Output of a DFT surrogate for possibly hypothetical materials (not simulated directly).

ML-DFT (r2SCAN) predicts that Heusler GaTiCo2 has an electron-phonon resistivity at 300 K of 13 μΩ·cm. ML-DFT (PBEsol) predicts that MgThC [#129] has an enthalpy of formation of -0.2 eV/atom.